Properties predicted by machine learning (not simulated directly).

According to ML-r2SCAN, a single yttrium impurity atom in Ru (ruthenium) in P6₃/mmc has a ΔH_sol (elemental solute reference) of 1.6 eV.